Estimates, from a fitted model

# ML-estimated refractive index
Ba(MnO4)2, 2.2
PrAl2OF7, 1.5
sodium strontium titanium oxide Na2SrTiO4, 1.8
SbH2BrO2, 1.9
sodium holmium titanium oxide NaHoTiO4, 2.0
Rb4B3F13, 1.3
vanadium zinc iodide VZn2I4, 2.2
cesium potassium manganese fluoride CsK2Mn2F7, 1.5